Task: estimate the ML-r2SCAN+rVV10 and r2SCAN result for SnHfSrS5 (C2/c).
Answer: elastic constant (C13) 31 GPa

Q: What does ML-r2SCAN+rVV10 and r2SCAN give for Mg3Te2Se (Cc)?
A: The elastic constant (C44) is 16 GPa.

Task: estimate the ML-r2SCAN+rVV10 result for C18H14O2 (P-1).
Answer: volume 9.0 Å³ per atom

Q: What does ML-r2SCAN give for HfY2VCu2Al3 (Amm2)?
A: The interband ε2 (1.25 eV) is 30.